Machine-learning estimates, not calculations

hexagonal Hf2S(0001)/hexagonal close-packed Os(0001) / ML-predicted r2SCAN+rVV10 / work of separation: 5.45 J/m²